Output of a DFT surrogate for materials that may not exist:

Mg3WN4 (space group Pmn21), Al on Mg's site, in the growth that favours it most by ML-r2SCAN with HSE06 band edges (remark: further charges may be stable) -> E_form (EF at midgap) 0.5 eV
Zn6CoAg (space group No. 155) by ML-r2SCAN, from the Fermi surface -> average Drude plasma frequency 4.3 eV
Sn(100)–single-layer Sb2Te3 interface by ML-r2SCAN+rVV10 -> work of adhesion W_adh for rigid separation 0.4 J m-2
Sr0.5Ca0.5SnO3/LaAl0.25Y0.75O3 heterostructure, (001) orientation, at the in-plane lattice constant of SrSnO3 by an ML model of a dielectric-dependent hybrid + SOC (remark: this method failed a lab check) -> conduction-band edge of the second layer above that of the first layer 2.9 eV
Cs3NbO4 (space group No. 44), (110)-oriented surface by ML-r²SCAN -> surface energy σ 0.2 J m-2
Bi2ZnZrS6 (space group No. 146), antisite Zr on the Zn sublattice, at the defect's most favorable μ limit by ML-r2SCAN with HSE06 band edges (remark: further charges may be stable) -> E_form (EF at midgap) -0.4 eV
film of CdP2(100) on AlGaAs2(100) [zincblende (110)] by ML-r2SCAN+rVV10 (remark: this method failed a lab check) -> interface separation energy 0.9 J m-2
Fe9CoCu21Pt (space group No. 121) by ML-r²SCAN -> enthalpy of formation 0.1 eV atom⁻¹
amorphous Ga44S32Si24 by an ML model of a learned potential -> mass density (ρ) 3.6 g/cm^3
barium tin oxide (space group No. 62), antisite Sn on the Ba sublattice, at the defect's most favorable μ limit by ML-r2SCAN with HSE06 band edges (remark: further charges may be stable) -> E_form (EF at midgap) 0.4 eV
CuMg4Zn12Be2AlSe20 (space group No. 82) by ML-r²SCAN -> estimated energy gap 1.5 eV
Ho2HfS5 (space group Pnma), Mn on S's site by ML-HSE06 (remark: further charges may be stable; 4f levels left out) -> (0/-1) CTL above the VBM 1.7 eV
La3Zr6TaZn5O17 (space group I4mm) by ML-r²SCAN -> enthalpy of formation -2.8 eV atom⁻¹
HfSiS–single-layer WSSe (Se side down) interface by ML-r2SCAN+rVV10 -> work of adhesion W_adh for rigid separation 0.3 J m-2
Ir3Si on top of a-Al2O3, with 7 interfacial O atoms per nm² by ML-r²SCAN (remark: a learned potential made the glass; this method failed a lab check) -> effective work function (EWF) 5.8 eV
Rb2SeBr2I4 (space group I4/mmm) by ML-HSE06 -> estimated energy gap 1.8 eV